Properties predicted by machine learning (not calculations)

[ML-r2SCAN and r2SCAN+rVV10] Ba3Ge2Si2Se (I4cm): static dielectric constant = 17.3
[ML-r2SCAN meta-GGA] MgPtGa intermetallic (F-43m), (111) face: surface energy = 0.94 J/m2
[ML-r2SCAN+rVV10] Be6Zn3CdHg2S12 (R-3): hole mass = 1.06 m_e
[ML-r2SCAN meta-GGA] Ca3Pt in contact with amorphous silica (remark: a learned potential made the glass; this method failed a lab check): effective work function = 2.96 eV